Surrogate-model predictions

crystal	method	remark	work of separation W_sep [J m-2]
body-centered cubic lithium(100)/tetragonal Ag₂BaGeS₄(001) interface	ML-r2SCAN+rVV10	this method failed a lab check: work of separation	1.87
monoclinic Ni₃Sn₄(001)/B2 YbIn(100) interface	ML-r2SCAN+rVV10	-	2.18
cubic barium oxide (100)/cubic aluminum phosphide (100) interface	ML-r2SCAN+rVV10	-	1.7
cubic Cu₃Au(111)/hexagonal SrPd₅(10-10) interface	ML-r2SCAN+rVV10	-	3.21
cubic iron(110)/cubic cobalt monosilicide (111) interface	ML-r2SCAN+rVV10	-	4.07
orthorhombic FeAl₆(001)/hexagonal lithium phosphide (10-10) interface	ML-r2SCAN+rVV10	this method failed a lab check: work of separation	1.22
cerium(111) in contact with tantalum nitride (001) (rock salt structure)	ML-r2SCAN+rVV10	this method has passed no lab check, and failed one on pairs that react	2.66
P-3m1 Hf2N2S(0001) on Fm-3m PbF2(111)	ML-r2SCAN+rVV10	-	0.9